These calculated values have been blurred a little, so none is exact.

Note that the approximate HSE06 energy relative to the main interface site (as an interstitial, in the interior of Si) for an interstitial Br atom at the Si₀.₇₅Ge₀.₂₅-on-Si(001) interface (sheet concentration of 1.69×10¹⁴ atoms/cm²) (remark: the alloy is an ordered stand-in) is about 0.1 eV.
Evaluating the transition level above valence band (0/-1) for Al at the La position in A-type La₂O₃ with approximate r²SCAN gives 3.92 eV.
Evaluating the transition level above valence band (+3/0) for N at the O position neighboring Zr at the La position in hexagonal La₂O₃ with approximate PBE0 gives 2.40 eV.
In the approximate r²SCAN description of Ni alloyed with Fe (T = 600 K), the segregation energy at the deepest site is about -0.14 eV.
Entry for La at the Zr position neighboring Mg at the Hf position in ordered Hf₀.₅Zr₀.₅O₂ (Pc, #7, chemically ordered alloy) (remark: the host may rearrange around La_Zr–Mg_Hf(0); the host may rearrange around Mg_Hf(0)): approximate HSE06 binding energy (positive if they attract) (between neutral defects) = 1.09 eV.
System: tin substituted for germanium or silicon at the interface of Si₀.₅Ge₀.₅ grown on Si(110) (sheet concentration of 1.19×10¹⁴ atoms/cm²) (remark: the alloy is an ordered stand-in); functional: approximate r²SCAN; shift of the band offsets (Si0.5Ge0.5 less Si): about 0.01 eV.
With the approximate r2SCAN+rVV10 with HSE06 band edges functional, the electron barrier from the lower sheet into the upper for a CdBr₂/HfS₂ heterobilayer works out to about 1.22 eV.
Our approximate r²SCAN estimate of the segregation energy (from the interior of Si) for bismuth substituted for germanium or silicon at the interface of Si₀.₅Ge₀.₅ grown on Si(111) (sheet concentration of 1.95×10¹⁴ atoms/cm²) (remark: the alloy is an ordered stand-in) is about -0.05 eV.
Entry for the Si-on-Ga or Si-on-In substitutional defect at the interface of In₀.₂₅Ga₀.₇₅As on (001) GaAs (sheet concentration of 1.56×10¹⁴ atoms/cm²): approximate HSE06 partition energy (inside In0.25Ga0.75As less inside GaAs) = about -0.09 eV.
Q: What is the approximate HSE06 binding energy (positive if they attract) (Ga_Al(-2) + Ti_Al(-1) → Ga_Al–Ti_Al(-3)) for Ga at the Al position neighboring Ti at the Al position in sapphire (Al₂O₃) (remark: some electrons of Ga_Al(-2) may be the host's own)? A: -0.03 eV.
We consider the Cs₂PtC₂(101̄0)/LaScO₃(100) heterointerface, for which the approximate r2SCAN+rVV10 with HSE06 band edges valence offset (film less substrate) is 3.4 eV.
If approximate r2SCAN (VASP, relaxed, force limit: 0.01, k points: 3) is used for substitutional B on Ge site 5 in plane 1 of the Si₀.₅Ge₀.₅/amorphous Ti₀.₅₀(Si,Ge)0.50 interface (4 Ti and 2 Ge neighbors, wide sample 9), the resulting segregation energy from the bulk is about 0.28 eV.
The approximate r2SCAN+rVV10 with HSE06 band edges number for the hole barrier from the lower sheet into the upper of a PdS₂/MoTeSe heterobilayer (remark: this method failed a lab check: barrier for holes) is 0.82 eV.
This section concerns the Hg₀.₆₂₅Zn₀.₃₇₅S₀.₁₈₇₅Se₀.₈₁₂₅/Hg₀.₀₆₂₅Zn₀.₈₇₅Cd₀.₀₆₂₅Se₀.₄₃₇₅Te₀.₅₆₂₅ heterojunction, strained to InP (001), whose hole barrier from the first layer into the second in approximate HSE06 with spin–orbit coupling is about -0.44 eV.
Question: For Ti at the Si position neighboring interstitial C in 4H-SiC (P6₃mc, #186), what is the binding energy (positive if they attract) (between neutral defects) in approximate HSE06? Answer: about 1.5 eV.
The free energy of segregation to grain boundaries that approximate r²SCAN assigns to Au alloyed with Hf (T = 850 K) is about -0.20 eV.
Within the approximate r²SCAN approximation, the solute-vacancy binding energy (positive if they attract) for diffusion of Ru-site Ge via Ru vacancies in hcp Ru takes the value 0.5 eV.
